Estimates, from a fitted model

For each compound: ML-estimated electron effective mass [m_e]; ML-estimated volume modulus [GPa]; ML-estimated enthalpy of formation [eV/atom]
Cd1.15In1.7Sn0.15O3.6Se0.4 is 0.19, 134, -1.65
BiClSe is 0.38, 30.0, -0.67
AgGa5S8 [Fd-3m] is 0.26, 61, -0.83
Ti2Ba9Ga6O22 is 0.74, 91, -2.90
KHg0.98Cd0.02Sb is 0.056, 23.8, -0.37
FeScZn3O6 is 6.2, 167, -2.26
Sr3N2 is 0.26, 61, -0.70
Cd1.45In0.9Ga0.2Sn0.45O4 is 0.20, 156, -1.70